These calculated values have been blurred a little, so none is exact.

The energy at the substitutional site in the second Si atomic layer relative to the main interface site obtained with approximate r²SCAN for Pb in place of Ge or Si at the interface of Ge on Si(110) (1.59×10¹⁴ per cm²) is about 0.03 eV.
Our approximate HSE06 estimate of the E(As site, 1st atomic layer of Al₀.₂₅Ga₀.₇₅As) − E(main interface site) for S_As at the Al₀.₂₅Ga₀.₇₅As/GaAs(001) interface (1.56×10¹⁴ per cm²) is about 0.0 eV.
For Al in place of Ga or In at the interface of In0.5Ga0.5P on GaAs(001) (1.56×10¹⁴ per cm²), the approximate HSE06 site energy when replacing gallium in the interior of In₀.₅Ga₀.₅P, with the main interface site taken as zero is 0.0 eV.
Result for the Si/Si₀.₇₅Ge₀.₂₅(001) heterostructure with Te replacing an interfacial Ge or Si atom (1.66×10¹⁴ per cm²) (remark: the alloy is an ordered stand-in), approximate r²SCAN level, ΔE vs. main interface site (Si site, atomic layer 1 of Si): about 0.06 eV.
This section concerns an interfacial Mn impurity occupying the Al, Ga or In site in the In₀.₅Al₀.₅As-on-In₀.₅Ga₀.₅As(001) heterostructure (1.44×10¹⁴ per cm²), whose relative energy for Ga-site substitution in the fourth In₀.₅Ga₀.₅As atomic layer (main interface site = 0) in approximate HSE06 is 0.05 eV.
This section concerns Si₀.₅Ge₀.₅ on (111) Si with Te substitution for either Ge or Si at the interface (1.95×10¹⁴ per cm²) (remark: the alloy is an ordered stand-in), whose energy at the substitutional site in the second Si atomic layer relative to the main interface site in approximate HSE06 is about 0.00 eV.
System: an interfacial Zn impurity occupying the Al, Ga or In site in the In₀.₅Al₀.₅P-on-In₀.₅Ga₀.₅P(001) heterostructure (1.55×10¹⁴ per cm²); functional: approximate HSE06; site energy when replacing gallium in the interior of In₀.₅Ga₀.₅P, with the main interface site taken as zero: about -0.1 eV.
In approximate HSE06, the site energy when replacing aluminum in the interior of In₀.₅Al₀.₅P, with the main interface site taken as zero associated with an interfacial Mn impurity occupying the Al, Ga or In site in the In₀.₅Al₀.₅P-on-In₀.₅Ga₀.₅P(001) heterostructure (1.55×10¹⁴ per cm²) is about 0.1 eV.
For interfacial Mg occupying Al or Ga lattice sites in the Al₀.₅Ga₀.₅As/GaAs(001) heterostructure (1.56×10¹⁴ per cm²), the site energy when replacing aluminum in the interior of Al₀.₅Ga₀.₅As, with the main interface site taken as zero at the approximate r²SCAN level of theory is 0.07 eV.
Approximate r²SCAN predicts the energy at the Ga site in the seventh atomic layer of GaAs relative to the main interface site for interfacial Ge occupying Al or Ga lattice sites in the Al₀.₂₅Ga₀.₇₅As/GaAs(001) heterostructure (1.56×10¹⁴ per cm²) to be about 0.00 eV.
In this work, the relative energy when substituting for Ga in the 8th GaSb atomic layer (main interface site = 0) for Ge_Ga at the InAs/GaSb(001) interface (1.33×10¹⁴ per cm²) at the approximate r²SCAN level is about -0.01 eV.
With exchange and correlation described by approximate r²SCAN, the E(Al site, 1st atomic layer of In₀.₅Al₀.₅P) − E(main interface site) for an interfacial Sn impurity occupying the Al, Ga or In site in the In₀.₅Al₀.₅P-on-In₀.₅Ga₀.₅P(001) heterostructure (1.55×10¹⁴ per cm²) is 0.1 eV.
The value we adopt for the approximate HSE06 interstitial energy in the Si₀.₅Ge₀.₅ interior with respect to the main interface site of Li as an interstitial at the interface of Si0.5Ge0.5 on Si(111) (1.95×10¹⁴ per cm²) (remark: the alloy is an ordered stand-in) is about 0.01 eV.
